Read every value below as a machine-learned estimate of what the stated method would give, not as a calculation or measurement. Some random noise has been added.

The binding energy (positive if they attract) (between neutral defects) obtained with estimated HSE for the Ni interstitial next to Ta substituting for Ge (Niᵢ–Ta_Ge) in rutile germanium dioxide is about 0.46 eV.
Method: estimated HSE; property: binding energy (positive if they attract) (between neutral defects); structure: a defect pair of interstitial N and interstitial Au (N_i–Au_i) in zinc-blende ZnTe; value: 1.51 eV.
Estimated HSE binding energy (positive if they attract) (between neutral defects) for C on Y's site next to interstitial Mn in cubic Y2O3 (Ia-3): about 4.2 eV.
Checked the estimated HSE binding energy of the complex (neutral defects, isolated defects minus complex) for the S(i)-Cl(O) associate in cubic indium(III) oxide and got 1.1 eV.
The estimated HSE result for the binding energy (positive if they attract) (between neutral defects) of a substitutional As impurity at the O site complexed with a substitutional As impurity at the O site in alpha-Al2O3 is 2.1 eV.
Within estimated HSE, the binding energy E_b (neutral defects, energy cost of separating the pair) for the B_{Zr}–Nb_{Si} center in zirconium silicate (ZrSiO4) (I4_1/amd) comes to 5.4 eV.
In estimated HSE, the binding energy (positive if they attract) (between neutral defects) associated with the Cu_Sn-Co_i complex in rutile SnO2 (P42/mnm) is 3.8 eV.
Going by estimated HSE, the binding energy (positive if they attract) (between neutral defects) for Na on Sn's site next to interstitial Pt in alpha-SnO (P4/nmm) should be 0.40 eV.
For reference, the estimated HSE E_bind for neutral pair from neutral constituents (positive if bound) for the F-S pair (F_{N}–S_{N}) in zinc-blende BN is 1.2 eV.
Evaluating the pair binding energy (energy cost of separating the pair) for neutral pair from neutral constituents for a defect pair of substitutional Pd on the Ti site and a vanadium interstitial defect in rutile (TiO₂) with estimated HSE gives about 4.2 eV.
Going by estimated HSE, the binding energy (positive if they attract) (between neutral defects) for a C–Cr defect pair (C<sub>O</sub>–Cr<sub>Cu</sub>) in cuprite (Cu<sub>2</sub>O) should be about 2.3 eV.
For the binding energy (positive if they attract) (between neutral defects) for Te on O's site next to interstitial O in hexagonal La2O3 (P-3m1), the estimated HSE value is -0.6 eV.
Method: estimated HSE; property: binding energy E_b (> 0 is attractive) for neutral defects; structure: the Na–Ni complex (Naᵢ–Ni(Si)) in 4H-SiC (P6₃mc, hexagonal); value: 3.4 eV.
Using estimated HSE, we find that the binding energy (positive if they attract) (between neutral defects) for C on Ti's site next to interstitial Cu in rutile TiO2 (P42/mnm) is 1.4 eV.
